{"compound": "β-Ga₂O₃/β-(Al₀.₁₂₅Ga₀.₈₇₅)₂O₃ on β-In₀.₂₅Ga₁.₇₅O₃(010)", "method": "an ML model of a dielectric-dependent hybrid + SOC", "remark": "this method failed a lab check", "conduction band offset E_c(second layer) − E_c(first layer) [eV]": 0.22}
{"compound": "film of tetragonal MgF₂(100) on orthorhombic Na₂PtO₂(001)", "method": "ML-r2SCAN+rVV10", "remark": "this method failed a lab check", "interfacial work of separation [J m-2]": 0.49}
{"compound": "orthorhombic Zn₂SnBi₃As₄", "space_group": "Pma2", "method": "ML-r2SCAN+rVV10", "E_f [eV atom⁻¹]": -0.07}
{"compound": "BaCdSb", "space_group": "C2/m", "system": "Sb vacancy", "method": "ML-DD-RSH-CAM", "remark": "further charges may be stable", "acceptor ionization energy (0/-1) [eV]": 0.56}
{"compound": "amorphous Al₀.₆₇Si₀.₃₃O₁.₁₃N₀.₃₅₇", "method": "ML-DFT-HSE06", "remark": "a learned potential made the glass", "estimated bandgap with tail states [eV]": 4.38}
{"compound": "Ag16Zn8Sc16Se37S2", "space_group": "P1", "system": "neutral Zn vacancy, Zn-rich", "method": "ML-r2SCAN+rVV10", "formation energy E_f [eV]": 1.42}
{"compound": "monoclinic In₂Se₃ (indium(III) selenide)", "space_group": "Cc", "system": "substitutional magnesium on the indium site (Mg_In)", "method": "ML-DD-RSH-CAM", "remark": "further charges may be stable", "acceptor ionization energy (0/-1) [eV]": 0.37}
{"compound": "film of hexagonal Ru(0001) on orthorhombic La₂TiO₅(001)", "method": "ML-r2SCAN+rVV10", "remark": "this method failed a lab check", "interfacial work of separation [J m-2]": 1.40}
{"compound": "LuV2Fe10", "space_group": "Immm", "system": "(001) surface", "method": "ML-DFT-r2SCAN", "workfunction [eV]": 3.93}
{"compound": "ErBr3", "space_group": "P63/m", "system": "at 300 K", "method": "ML-r2SCAN+rVV10", "monoisotopic lattice thermal conductivity [W m⁻¹ K⁻¹]": 1.35}
{"compound": "tetragonal V₈Ga", "space_group": "I4/mmm", "method": "ML-r2SCAN, quasi-harmonic to first order", "mean linear thermal expansion coefficient at 300 K from r2SCAN [ppm/°C]": 9.0}
{"compound": "monoclinic BaB₂ (barium diboride)", "space_group": "Cm", "system": "(010) surface", "method": "ML-BEEF-vdW, on RPBE's structures", "CO adsorption energy (BEEF-vdW) [eV]": -1.61}
{"compound": "monoclinic Rb₂CeS₃", "space_group": "P2₁/m", "system": "(001) surface", "method": "ML-r2SCAN+rVV10", "ionization potential [eV]": 3.34}
{"compound": "triclinic Cu₅MoGe₅O₁₄(CO₄)", "space_group": "P1", "method": "ML-r2SCAN+U", "shear modulus [GPa]": 23.9}
{"compound": "monoclinic Fr₃Zr₂", "space_group": "C2/m", "method": "ML-DFT-PBEsol", "E_f [eV atom⁻¹]": 0.20}
{"compound": "orthorhombic LuNi₂InZn₂", "space_group": "Cmmm", "method": "ML-DFT-r2SCAN", "electrical resistivity at 300 K [micro-ohm cm]": 13.9}
{"compound": "Ra2LuPuO6", "space_group": "Pban", "method": "ML-DFT-r2SCAN", "E_f [eV atom⁻¹]": -3.31}
{"compound": "tetragonal Ba₂SrBN₃", "space_group": "P4/mmm", "system": "(102) surface, from the bulk band edges", "method": "ML-DFT-HSE06", "ionization potential [eV]": 2.16}
{"compound": "zinc blende manganese(II) oxide", "system": "(110) surface", "method": "ML-DFT-r2SCAN", "ionization potential [eV]": 4.22}
{"compound": "LiZnGaAsP", "space_group": "Pmm2", "method": "ML-evGW0", "estimated bandgap [eV]": 1.68}
{"compound": "amorphous Al₀.₄₇Si₀.₃₂Y₀.₂₁O₁.₀₈₇N₀.₃₈₂", "method": "ML-DFT-r2SCAN", "remark": "a learned potential made the glass", "energy of formation [eV atom⁻¹]": -2.67}
{"compound": "orthorhombic Cs₂Th₂Se₄ClF", "space_group": "Pnma", "system": "migration of the cesium vacancy, ion charge: 1, path: the easiest", "method": "ML-r2SCAN+rVV10 on a learned potential's paths", "barrier height for migration [eV]": 0.65}
{"compound": "orthorhombic NaBaBP₂", "space_group": "Fmmm", "system": "vacancy on the boron sublattice (V_B), growth conditions most conducive to defect formation", "method": "ML-r2SCAN with HSE06 band edges", "remark": "further charges may be stable", "formation energy (E_F = E_g/2) [eV]": 1.03}
{"compound": "amorphous 81.7TeO₂·18.3La₂O₃", "method": "ML-DFT-r2SCAN", "remark": "a learned potential made the glass", "estimated bandgap with tail states [eV]": 2.72}